These calculated values have been blurred a little, so none is exact.

The table lists the approximate DFT-HSE06 pairing energy (E_F at midgap, positive means attraction) for a nearest-neighbor F_i–F_i pair in zinc-blende SiGe (F-43m, ordered alloy phase) (remark: F_i–F_i(0) can rearrange into a lower defect; F_i can rearrange into a lower defect) as about 0.86 eV.
With exchange and correlation described by approximate DFT-r2SCAN, the pairing energy (Ca_Al^-1 + Vac_Al^-2 ⇌ (Ca_Al-Vac_Al)^-3, positive means attraction) for a nearest-neighbor Ca_Al–Vac_Al pair in alpha-aluminum oxide (remark: Ca_Al–v_Al can rearrange into a lower defect; v_Al can rearrange into a lower defect) is -0.29 eV.
In the approximate DFT-HSE06 description of P on N's site next to a vacancy of N in wurtzite GaN (P63mc), the pairing energy (P_N^0 + Vac_N^-1 ⇌ (P_N-Vac_N)^-1, positive means attraction) is about 1.04 eV.
Using approximate DFT-HSE06, we find that the pairing energy (F_C^+1 + O_i^0 ⇌ (F_C-O_i)^+1, positive means attraction) for a nearest-neighbor F_C–O_i pair in 4H-silicon carbide is about 5.29 eV.
Approximate DFT-r2SCAN pairing energy (Li_Ga^-1 + Sn_Ga^+1 ⇌ (Li_Ga-Sn_Ga)^0, positive means attraction) for Li on Ga's site next to Sn on Ga's site in wurtzite GaN (P63mc): 0.54 eV.
The approximate DFT-HSE06 pairing energy (Ti_Hf^+1 + Zr_Hf^0 ⇌ (Ti_Hf-Zr_Hf)^+1, positive means attraction) for a nearest-neighbor Ti_Hf–Zr_Hf pair in polar orthorhombic hafnia (Pca21) is about 0.25 eV.
System: a nearest-neighbor Ta_Hf–O_i pair in HZO (HfZrO4) (Pc, ordered alloy phase) (remark: the host may rearrange around Ta_Hf–O_i(-3)); functional: approximate DFT-HSE06; pairing energy (Ta_Hf^-1 + O_i^-2 ⇌ (Ta_Hf-O_i)^-3, positive means attraction): 0.51 eV.
For a nearest-neighbor N_P–Vac_In pair in indium(III) phosphide (InP) (remark: N_P–v_In can rearrange into a lower defect; v_In can rearrange into a lower defect), the pairing energy (N_P^0 + Vac_In^-3 ⇌ (N_P-Vac_In)^-3, positive means attraction) expected from approximate DFT-r2SCAN is 0.23 eV.
